| crystal | symmetry | case | theory | remark | result |
|---|---|---|---|---|---|
| MgHg3S4 | P-43m | F on S's site | ML-HSE06 | further charges may be stable | transition level above valence band (+1/0) 1.37 eV |
| FrRbTiSe3 | C2/m | - | ML-r2SCAN+rVV10 | - | predicted band gap 1.66 eV |
| amorphous Si–P–O–N (38.5 at.% Si, 1.2 at.% P, 21.1 at.% O and 39.2 at.% N) | - | - | ML-r2SCAN+rVV10 | a learned potential made the glass | Young's modulus 197 GPa |
| NaRb8KSi2P6 | P21/c, No. 14 | - | ML-r2SCAN+rVV10 | - | shear modulus 11.1 GPa |
| Mg7Ti5Al2O20 | P-4 | - | ML-r2SCAN | - | shear modulus 86 GPa |
| ZrGe | Fm-3m | (100) surface | an ML model of the study of adsorption in HSE06+D4 (starting from r2SCAN+rVV10's structures) | - | adsorption energy of O by HSE06+D4 -0.49 eV |
| tantalum oxide (Ta4O) | I4/mmm, No. 139 | (112) surface plane | ML-r2SCAN | - | work function 3.99 eV |
| vanadium carbide (VC) | Fm-3m, No. 225 | (110) surface plane | ML-RPBE | - | adsorption energy of N by RPBE -0.80 eV |
| K2S | Fm-3m | Bi on K's site, in the growth that favours it most | ML-r2SCAN+rVV10 with HSE06 band edges | further charges may be stable | formation energy with Fermi level in mid gap 1.10 eV |
| Y2PtSbGa4 | Amm2 | - | ML-r2SCAN | - | shear modulus 46.6 GPa |
| Na2W2O7 | Cmc21 | (110) surface, from the bulk band edges | ML-HSE06 | - | ionization potential 7.66 eV |
| yttrium magnesium copper oxide (YMgCu2O6) | P1, No. 1 | - | ML-HSE06 | - | predicted band gap 1.30 eV |
| amorphous Al20.9Hf10.8Si3Y2.6O62.8 | - | - | ML-r2SCAN+rVV10 | a learned potential made the glass | density 5.43 g/cm³ |
| As2W2O9 | Pbcn | (100) surface, from the bulk band edges | ML-HSE06 | - | ionization potential 8.46 eV |
| ZrIrB | P4/nmm | - | ML-r2SCAN | - | resistivity at 300 K 24.4 μΩ cm |
| amorphous Fe85Bi15 oxynitride with 21% N | - | - | ML-r2SCAN with HSE06's shift | a learned potential made the glass; this method failed a lab check | predicted Tauc gap 3.10 eV |
| Rb3Ti2TlCl12 | Fm-3m | - | ML-r2SCAN+U and HSE06 | - | static permittivity 11.1 |
| stack with a mixed oxide of terbium (75%) and calcium (25%) between amorphous SiO2 and amorphous HfO2 | - | - | ML-r2SCAN | a learned potential made the glass; this method failed a lab check; the HfO2 is largely crystalline | threshold shift -0.559 V |
| YIn17Al6O36 | P1 | - | ML-r2SCAN | - | mean electron mass 0.30 electron masses |
| Sr2GeP2(11-1) | P21/c, No. 14 | - | ML-r2SCAN+rVV10 | - | ionization potential 3.38 eV |
| RhTl7GeO8 | F-43m, No. 216 | - | ML-r2SCAN | - | electronic permittivity 7.43 |
| film of crystalline Ta3GeN4 on HfO2 | - | - | ML-r2SCAN | a learned potential made the glass; this method failed a lab check | effective work function 4.52 eV |
| Rb2In2Bi6Se13 | R3m | (0001) surface | ML-r2SCAN | - | ionization potential 4.01 eV |
| film of ScSi(001) on CaMg2Bi2(0001) | - | - | ML-r2SCAN+rVV10 with HSE06 band edges | this method failed a lab check | electron barrier 0.66 eV |